Estimates for ideal, clean interfaces

formula; method; remark; work of separation [J/m²]
Fm-3m Pt(111) on P-3m1 MgAl2C2(0001); ML-r2SCAN+rVV10; this method failed a lab check: work of separation; 3.13
Ni3Sn4(20-1)/K3OI(100) interface; ML-r2SCAN+rVV10; this method failed a lab check: work of separation; 1.33
TmAu(110)/NiSi3P4(102) interface; ML-r2SCAN+rVV10; this method failed a lab check: work of separation; 2.34
Cu(111)/TmAu(110) interface; ML-r2SCAN+rVV10; -; 2.8
R-3c GaBO3(10-14) on Pnma GeS(100); ML-r2SCAN+rVV10; -; 0.45
Pm-3m YPd3(111) on P-3m1 CaMg2As2(0001); ML-r2SCAN+rVV10; this method failed a lab check: work of separation; 1.56
Zr(0001)/N-ended ε-Fe2N-type Ta2N(0001) stack; ML-r2SCAN+rVV10; this method has passed no lab check, and failed one on pairs that react; 4.64
Os(0001)/MnP-type PtSi(210) stack; ML-r2SCAN+rVV10; this method has passed no lab check, and failed one on pairs that react; 3.67
Ti(0001)/ζ-Fe2N-type V2C(110) stack; ML-r2SCAN+rVV10; this method has passed no lab check, and failed one on pairs that react; 4.89
CuS(0001)/HfSiO4(101) interface; ML-r2SCAN+rVV10; this method failed a lab check: work of separation; 0.93
Cr(100)/Ni(100) interface; ML-r2SCAN+rVV10; -; 4.09
Ni(110)/hexagonal Co(0001) interface; ML-r2SCAN+rVV10; -; 3.9
Ra(110)/WN(10-10) interface; ML-r2SCAN+rVV10; -; 1.8
Cmcm NbB(010) on Fd-3m Ag2MoO4(110); ML-r2SCAN+rVV10; this method failed a lab check: work of separation; 3.14
CoGe2(110)/4H SiC(0001)A interface; ML-r2SCAN+rVV10; this method failed a lab check: work of separation; 3.94
TaB2(0001)/PdAs2(111) interface; ML-r2SCAN+rVV10; -; 4.06